Estimates, from a fitted model

# ML-estimated shear modulus [GPa]; ML-estimated energy of formation [eV/atom]; ML-estimated Debye characteristic temperature [kelvin]; ML-estimated Young's modulus [GPa]
K2Cu2PF11: 15 -2.60 290 38
CrVGa0.9Au0.1: 78 -0.20 440 200
niobium gallium iridium nitride (Nb6GaIrN4): 120 -0.92 410 300
Ba0.92Ni4Sb5.08Sn6.92: 43 -0.32 260 110
Ti-Zr-Mn compound Ti0.3Zr0.7Mn1.97: 79 -0.25 400 190
Zn2Ge0.02Si0.98H2O5: 27 -2.00 400 71
lanthanum zirconium selenide (La2Zr2Se7) (No. 227): 31 -1.88 240 78
zinc indate: 62 -1.89 430 170